Predictions of a model fitted to DFT for possibly hypothetical materials

compound; space group; theory; direct absorption coefficient at 589 nm [per μm]
TlI; Cmcm; ML-r²SCAN+rVV10 shifted to the HSE06 gap; 0
Cs2As2P; Fmmm; ML-r²SCAN+rVV10 shifted to the HSE06 gap; 16
CsRa2Co2F9; R3m; ML-r²SCAN+U shifted to the HSE06 gap; 0
SrCa3La8O8F16; Cc; ML-r²SCAN+rVV10 shifted to the HSE06 gap; 0
N6H10BaNiO11; Cc; ML-r²SCAN+U+rVV10 shifted to the HSE06 gap; 0
C10H12F6NO2S; P-1; ML-r²SCAN+rVV10 shifted to the HSE06 gap; 0
BiOCl; P4/nmm; ML-r²SCAN shifted to the HSE06 gap + spin-orbit coupling; 0
In2Hf3O9; P2_1; ML-r²SCAN shifted to the HSE06 gap; 0
SrGa2P2; P2_1/c; ML-r²SCAN shifted to the HSE06 gap; 1
NaVFe3TeI8; I-4; ML-r²SCAN+U shifted to the HSE06 gap; 0
LiB6O9F; Pna21; ML-r²SCAN shifted to the HSE06 gap; 0
Cs3Na2InO4; P21/c; ML-r²SCAN shifted to the HSE06 gap; 0
Al2SnS4; P4/n; ML-r²SCAN+rVV10 shifted to the HSE06 gap; 0
K2InUCl8; P2/m; ML-r²SCAN+U shifted to the HSE06 gap; 2
Rb12CaIn3I9Br8; Cm; ML-r²SCAN+rVV10 shifted to the HSE06 gap; 0
BaCu2SnSeS3; Ama2; ML-r²SCAN shifted to the HSE06 gap; 2
CsCoF6; P-1; ML-r²SCAN+U shifted to the HSE06 gap; 0
Rb2CsLuBr6; Fm-3m; ML-r²SCAN+rVV10 shifted to the HSE06 gap; 0
Lu2RhTa2O8; C2/c; ML-r²SCAN+U shifted to the HSE06 gap; 7
MgCo3MnO8; C2/m; ML-r²SCAN+U shifted to the HSE06 gap; 0
PtI2Cl2; Cmmm; ML-r²SCAN+rVV10 shifted to the HSE06 gap; 26
NbO2(IO3); P6_3; ML-r²SCAN shifted to the HSE06 gap; 0
Ba2DyAlO5; P2_1; ML-r²SCAN shifted to the HSE06 gap; 0
Na6ClF5; C2/m; ML-r²SCAN shifted to the HSE06 gap; 0